Surrogate-model predictions

## tetragonal germanium dioxide, C incorporated on the O sublattice complexed with a vanadium interstitial
ML-predicted HSE06 hybrid DFT results
association energy for Fermi energy at mid-gap (positive if bound): 2.62 eV

## sinoite (disilicon dinitride oxide), B–Te defect pair (BSi–TeO)
ML-estimated HSE06 hybrid DFT results
association energy for B_Si^0 + Te_O^+ -> (B_Si-Te_O)^+ (positive if bound): 3.06 eV

## monoclinic gallium oxide, As–Fe defect pair (AsGa–FeGa)
ML-estimated HSE06 hybrid DFT results
remark: shallow levels aren't counted
acceptor ionization energy (0/-): 3.74 eV

## GaSb [F-43m], Ca migration by the vacancy mechanism, zinc-blende, on Ga's site, paired with a vacancy of Ga, charge +2
estimated r2SCAN meta-GGA results
migration barrier: 1.8 eV

## gallium nitride, Ca–N defect pair (CaGa–NGa)
ML-HSE06 hybrid DFT results
remark: shallow levels aren't counted
(2+/+) CTL above the VBM: 0.03 eV

## silicon, Ag–Au defect pair (AgSi–AuSi)
estimated HSE06 hybrid DFT results
association energy for Fermi energy at the conduction band edge (positive if bound): 1.43 eV

## polar orthorhombic hafnium oxide [Pca2_1, #29], Si–Ni defect pair (Si_Hf–Ni_i)
estimated HSE06 hybrid DFT results
association energy for Fermi energy at mid-gap (positive if bound): 1.26 eV

## α-alumina, F–Be defect pair (F_O–Be_i)
ML-HSE06 hybrid DFT results
association energy for F_O^- + Be_i^0 -> (F_O-Be_i)^- (positive if bound): 1.32 eV